Throughout this document, values are a machine-learned model's estimates of what the named functional would produce, not calculations or measurements. Some random noise has been added.

Density functional theory with ML-HSE06 puts the attachment energy (one extra neutral interstitial joining a neutral cluster, positive if bound) for a vacant site bordered by four Ga in substitutional positions in diamond-cubic Ge (Fd-3m, cubic) with iron at an interstitial site attached at about 2.1 eV.
For an overlayer of K(110) on WSi₂(001) with titanium at 2.33 monolayer coverage at the buried interface (remark: not checked against measurements), the relaxed work of adhesion at the ML-r²SCAN level of theory is 0.6 J/m².
ML-r²SCAN predicts the relaxed work of separation (cost per unit area of detaching the film, with the impurity on the more favourable face) for the interface between Sn(100) and CoSi₂(110) containing an amount of chlorine equivalent to 2/3 ML (remark: not checked against measurements) to be about 0.0 J/m².
Our ML-HSE06 estimate of the incremental binding energy (separate cluster and interstitial minus the combined complex, all neutral) for a single aluminum interstitial added to a vacancy whose nearest neighbours include two Se in diamond cubic Si (Fd-3m) is 3.9 eV.
